cubic Er₂FeCo (Fm-3m), (331) slab; ML-r2SCAN; work function 3.25 eV
cubic AlP(110)/monoclinic PrCuS₂(110) heterointerface; ML-r2SCAN+rVV10 with HSE06 band edges (remark: 4f levels left out); valence offset (film less substrate) -0.19 eV
amorphous W₀.₃₅Si₀.₂₄S₀.₄₁; ML-r2SCAN+rVV10 (remark: a learned potential made the glass); Young's modulus 82 GPa
triclinic NaBa₂Si₃O₈(OH) (P-1); ML-r2SCAN; bulk modulus 67 GPa
orthorhombic TaRh₆Ga₅ (Cmmm), (201) slab; ML-r2SCAN; work function 4.75 eV
monoclinic La₂YSc (C2/m); ML-r2SCAN; bulk modulus 31.5 GPa
hexagonal LaO(OH) (P6₃mc); ML-r2SCAN (remark: without LO-TO splitting); highest zone-center phonon 3497 cm⁻¹
orthorhombic Ta₆Nb₆Ga₅Sn₅As₂ (Imm2); ML-r2SCAN; bulk modulus 159 GPa
cubic CaV₂Al₂₀ (Fd-3m), (331) slab; an ML model of the study of adsorption in HSE06+D4 (starting from r2SCAN+rVV10's structures); adsorption energy of O by HSE06+D4 -2.15 eV
bilayer of AgAsSe; ML-r2SCAN+rVV10 (remark: this method failed a lab check); work of separation 0.362 J/m²
InP(001)–RhSn₂ interface; ML-r2SCAN with HSE06 band edges (remark: this method failed a lab check); electron barrier 0.40 eV
hexagonal ZnO(10-10)/tetragonal ScPO₄(110) heterointerface; ML-r2SCAN+rVV10 with HSE06 band edges; valence offset (film less substrate) 1.80 eV
monolayer BiOCl on Sn(100); ML-r2SCAN+rVV10; unrelaxed work of separation 0.27 J/m²
monoclinic C₃H₁₂Li₂N₆O₇Te (C2/c); ML-r2SCAN+rVV10; bulk modulus 26.5 GPa
rhombohedral MgSnS₃ (R-3), for T = 300 K; ML-r2SCAN; isotopically pure lattice thermal conductivity 5.3 W/(m K)
amorphous Si42Al35Y23 oxynitride with 18% N; an ML model of a learned potential; density 3.37 g/cm³